Estimated by a model fitted to DFT

Within ML-r²SCAN, O-vacancy-assisted migration of O-site As in monoclinic hafnium(IV) oxide (1+ charge state) is found to have a migration barrier of 2.88 eV. Within surrogate HSE06, the Zn–Zr complex (Zn_Al–Zr_Al) in wurtzite aluminium nitride [P63mc] is found to have a pairing energy (positive means attraction) for neutral pair from neutral constituents of 4.36 eV. C migration by the interstitial mechanism in Al2O3 [R-3c] (corundum, charge +2) was studied in ML-estimated HSE06, where its migration barrier equals 2.6 eV. Within surrogate HSE06, the Fe–Li complex (Fe_Ga–Li_Zn) in monoclinic indium gallium zinc oxide (InGaZnO4) [P2/m] (atomically ordered alloy) is found to have a pairing energy (positive means attraction) for neutral pair from neutral constituents of 0.29 eV. The Fe–N complex (Fe_La–N_i) in rhombohedral lanthanum aluminium oxide [R-3c] was studied in estimated HSE06, where its pairing energy (positive means attraction) for neutral pair from neutral constituents equals 1.4 eV. Within surrogate r²SCAN, H migration by the vacancy mechanism in Si [Fd-3m] (diamond-cubic, on Si's site, paired with a vacancy of Si, charge -1) is found to have a migration barrier of 1.87 eV. Within ML-HSE06, the Si–Te complex (Si_Ge–Te_Ge) in germanium-I is found to have a pairing energy (positive means attraction) for Si_Ge⁰ + Te_Ge²⁺ → (Si_Ge-Te_Ge)²⁺ of -0.08 eV. Within ML-HSE06, the Cl–Ni complex (Cl_i–Ni_i) in wurtzite beryllium monoxide (remark: shallow levels aren't counted) is found to have a (5-/3-) charge transition level above the VBM of 9.37 eV. Mg on Ge's site next to Sb on Ge's site in rutile GeO2 [P42/mnm] was studied in ML-HSE06, where its pairing energy (positive means attraction) for EF at the VBM equals 0.12 eV. Within estimated HSE06, the Si–Cu complex (Si_Sn–Cu_i) in alpha-tin(II) oxide [P4/nmm] is found to have a pairing energy (positive means attraction) for neutral pair from neutral constituents of 0.31 eV. The Fe–Mo complex (Fe_Ga–Mo_Ga) in β-gallium sesquioxide was studied in ML-HSE06, where its pairing energy (positive means attraction) for Fe_Ga⁰ + Mo_Ga³⁺ → (Fe_Ga-Mo_Ga)³⁺ equals -0.03 eV. Within estimated HSE06, the Si–W complex (Si_S–W_Mo) in molybdenite (moly disulfide) [P63/mmc] is found to have a pairing energy (positive means attraction) for Si_S⁰ + W_Mo⁰ → (Si_S-W_Mo)⁰ of 0.08 eV.